Machine-learning estimates, not calculations

According to estimated HSE06, As on In's site next to C on P's site in ZB InP (remark: shallow levels aren't counted) has a transition level below conduction band (0/-1) of 0.14 eV.